Estimates for ideal, clean interfaces

{"formula": "Cu(111)/HoTe(100) interface", "xc": "ML-predicted r2SCAN+rVV10", "work of separation [J/m²]": 1.7}
{"formula": "Na(110)/Hf(10-11) interface", "xc": "ML-predicted r2SCAN+rVV10", "work of separation [J/m²]": 1.2}
{"formula": "Im-3m Fe(111) on Im-3m Na(110)", "xc": "ML-predicted r2SCAN+rVV10", "work of separation [J/m²]": 1.2}
{"formula": "Fm-3m Ni(111) on F-43m GaN(110)", "xc": "ML-predicted r2SCAN+rVV10", "remark": "this method failed a lab check: work of separation", "work of separation [J/m²]": 2.3}